These calculated values have been blurred a little, so none is exact

4H-silicon carbide (P63mc, #186), Sc-for-Si substitution complexed with a Mg-for-Si substitution (ScSi–MgSi) by approximate HSE => binding energy (Fermi level at the conduction band minimum, > 0 is attractive) -0.75 eV
silicon (Si), H interstitial complexed with Bi at a substitutional site (H_i–Bi_Si) by approximate HSE => binding energy (neutral defects, > 0 is attractive) 2.18 eV
monoclinic gallium(III) oxide, O-site vacancy complexed with a Sn-for-Ga substitution (VO–SnGa) by approximate HSE => binding energy (Sn_Ga^{1+} + V_O^{0} -> (Sn_Ga–V_O)^{1+}, > 0 is attractive) 0.53 eV
monoclinic HfO2 (P21/c), Lu on Hf's site next to S on O's site by approximate HSE (remark: a level of Lu_Hf–S_O may be missing) => binding energy (neutral defects, > 0 is attractive) 1.43 eV
gallium(III) nitride (GaN), Zn-for-Ga substitution complexed with a Cd-for-Ga substitution (ZnGa–CdGa) by approximate HSE => binding energy (Fermi level at the conduction band minimum, > 0 is attractive) -0.52 eV
bixbyite In2O3 (Ia-3), Mo on In's site next to interstitial H by approximate HSE => binding energy (neutral defects, > 0 is attractive) 0.25 eV
gallium(III) phosphide (GaP), phosphorus–gallium divacancy (VP–VGa) by approximate HSE (remark: the host may rearrange around v_Ga–v_P(-4); v_Ga can rearrange into a lower defect; v_P can rearrange into a lower defect) => binding energy (V_Ga^{3-} + V_P^{1-} -> (V_Ga–V_P)^{4-}, > 0 is attractive) 0.47 eV
theta-Al2O3 (C2/m), Hf on Al's site next to N on O's site by approximate HSE => binding energy (Hf_Al^{1+} + N_O^{0} -> (Hf_Al–N_O)^{1+}, > 0 is attractive) -0.15 eV
α-quartz silicon dioxide (P3221, #154), O-site vacancy complexed with a N-for-O substitution (VO–NO) by approximate HSE (remark: N_O–v_O(0) has rearranged away from the named sites) => binding energy (neutral defects, > 0 is attractive) 1.6 eV
HZO (HfZrO4) (Pc, #7), O-site vacancy complexed with a N-for-O substitution (VO–NO), an ordered alloy by approximate HSE (remark: a level of N_O–v_O may be missing) => binding energy (N_O^{1-} + V_O^{1+} -> (N_O–V_O)^{0}, > 0 is attractive) 0.57 eV
gallium(III) arsenide (GaAs), Sn-for-Ga substitution complexed with a B-for-Ga substitution (SnGa–BGa) by approximate HSE => binding energy (Fermi level in the middle of the gap, > 0 is attractive) 0.04 eV
alpha-quartz germania (P3121, #152), F-for-O substitution complexed with a F-for-O substitution (FO–FO) by approximate HSE => binding energy (F_O^{1+} + F_O^{1+} -> (F_O–F_O)^{2+}, > 0 is attractive) -0.31 eV
anatase TiO2 (I41/amd), Nb on Ti's site next to a vacancy of O by approximate HSE => binding energy (Nb_Ti^{1+} + V_O^{2+} -> (Nb_Ti–V_O)^{3+}, > 0 is attractive) -0.68 eV